rhombohedral NaTmS2 in R-3m; ML-r2SCAN; vibrational free energy (1000 K) -372 meV/atom
Ba2AlSbSe5 in Cmc21; ML-r²SCAN+rVV10; vibrational free energy (1000 K) -477 meV/atom
orthorhombic rubidium tantalate in Amm2; ML-r2SCAN; vibrational free energy (1000 K) -263 meV/atom
LaPd2Ge3 in P6/mmm; ML-r2SCAN; vibrational free energy (1000 K) -463 meV/atom
tetragonal Fe3CoBr12O36 in P4_32_12; ML-r2SCAN; vibrational free energy (1000 K) -236 meV/atom
hexagonal FeRu7 in P-6m2; ML-r2SCAN; vibrational free energy (1000 K) -339 meV/atom
hexagonal Ba2O2 in P-62m; ML-r2SCAN; vibrational free energy (1000 K) -408 meV/atom
Na4OCl2 in I4/mmm; ML-r2SCAN; vibrational free energy (1000 K) -387 meV/atom
K2NaSc3P6S18 in P1; ML-r²SCAN+rVV10; vibrational free energy (1000 K) -321 meV/atom
AgCuMgGaSe4 in I-4; ML-r2SCAN; vibrational free energy (1000 K) -446 meV/atom
rhombohedral Ca2AlV3O8 in R-3; ML-r²SCAN+U; vibrational free energy (1000 K) -182 meV/atom
monoclinic In2Cu2O5 in C2/m; ML-r2SCAN; vibrational free energy (1000 K) -245 meV/atom
BaCr2Ga2NiF12 in P-1; ML-r²SCAN+U; vibrational free energy (1000 K) -296 meV/atom
monoclinic CuHF6 in P2_1/c; ML-r2SCAN; vibrational free energy (1000 K) -202 meV/atom
trigonal NiMnTeO6 in P-31c; ML-r²SCAN+U; vibrational free energy (1000 K) -163 meV/atom
tetragonal CuHg2BSe4 in I-4; ML-r2SCAN; vibrational free energy (1000 K) -451 meV/atom
tetragonal PbCu2F8 in I422; ML-r2SCAN; vibrational free energy (1000 K) -309 meV/atom
orthorhombic MgSeN3 in Pnma; ML-r2SCAN; vibrational free energy (1000 K) -187 meV/atom
orthorhombic Sr2MgP2 in Cmc2_1; ML-r²SCAN+rVV10; vibrational free energy (1000 K) -370 meV/atom
Zn12Ti23GeO60 in Cm; ML-r2SCAN; vibrational free energy (1000 K) -200 meV/atom
NaP4N7 in Pnma; ML-r2SCAN; vibrational free energy (1000 K) -82 meV/atom
monoclinic NaCr3S5 in C2/m; ML-r2SCAN; vibrational free energy (1000 K) -300 meV/atom
tetragonal SrPdSi3 in I4mm; ML-r2SCAN; vibrational free energy (1000 K) -351 meV/atom
orthorhombic Ag2CdSnSe2S2 in Fmm2; ML-r2SCAN; vibrational free energy (1000 K) -487 meV/atom
VGeTePO10 in P-1; ML-r2SCAN; vibrational free energy (1000 K) -154 meV/atom
CaMnZr2O6 in P42mc; ML-r²SCAN+U; vibrational free energy (1000 K) -235 meV/atom
hexagonal neptunium triiodide in P6_3/m; ML-r²SCAN+rVV10; vibrational free energy (1000 K) -574 meV/atom
monoclinic Fe2CrTeO8 in P2_1/c; ML-r2SCAN; vibrational free energy (1000 K) -173 meV/atom
rhombohedral Ca3Al2(SO3)6 in R-3c; ML-r2SCAN; vibrational free energy (1000 K) -168 meV/atom
tetragonal CaMnCrF8 in P4/mcc; ML-r2SCAN; vibrational free energy (1000 K) -272 meV/atom
monoclinic Ca3Si4P6 in P2_1/m; ML-r2SCAN; vibrational free energy (1000 K) -283 meV/atom
C14H12B2O4 in P21/c; ML-r2SCAN; vibrational free energy (1000 K) 44 meV/atom